## CsH(110) (Fm$\bar{3}$m) deposited on RbLuSe$_{2}$(10$\bar{1}$4) (R$\bar{3}$m)
ML-r2SCAN+rVV10 results
remark: this method failed a lab check
work of separation W$_{sep}$: 0.6 J/m²

## CsMg$_{3}$O$_{7}$ (R$\bar{3}$), neutral O vacancy, under oxygen-rich conditions
ML-r²SCAN results
formation energy: 0.0 eV

## Y$_{7}$NbSi$_{8}$O$_{28}$ (P1), 300 K
ML-r²SCAN results
isotope-pure lattice thermal conductivity (LTC): 4 W m⁻¹ K⁻¹

## amorphous Al$_{2}$O$_{3}$–Pt$_{3}$Mg interface
ML-r²SCAN results
remark: a learned potential made the glass
ideal work of separation with unrelaxed surfaces: 1.8 J/m²

## interface of MgS with Al$_{0.3125}$Ga$_{0.6875}$As$_{0.8125}$Sb$_{0.1875}$, coherently strained to (001)-oriented GaAs
ML-HSE06+SOC results
remark: this method failed a lab check
hole barrier from MgS into Al$_{0.3125}$Ga$_{0.6875}$As$_{0.8125}$Sb$_{0.1875}$: -2.5 eV

## WTe$_{2}$(001) (Pmn2$_{1}$) deposited on NiSb(0001) (P6$_{3}$/mmc)
ML-r2SCAN+rVV10 results
remark: this method failed a lab check
work of separation W$_{sep}$: 1.3 J/m²

## monolayer α-In2Se3 (tetrahedral In down) on Cd(0001)
ML-r2SCAN+rVV10 results
work of separation without relaxation: 0.4 J/m²

## NiRh$_{4}$Ir$_{7}$ (P$\bar{1}$)
ML-r²SCAN results
plasma frequency ω$_{p}$: 5.1 eV